{"compound": "Ti6CuPd", "space_group": "Cmmm", "method": "ML-r²SCAN", "E_coh [eV/atom]": 4.65}
{"compound": "tetragonal Fe2 Ir1 Pd1 Sc1", "space_group": "I-4m2", "method": "ML-r²SCAN", "K/G": 2.89}
{"compound": "rhombohedral Cs4 F6 Pb1", "space_group": "R-3c", "method": "ML-HSE", "reflectance R (hν < Eg)": 0.0449}
{"compound": "monoclinic Ag1 Cu1 Se16 W8", "space_group": "Pm", "method": "ML-r2SCAN+rVV10", "K/G": 1.91}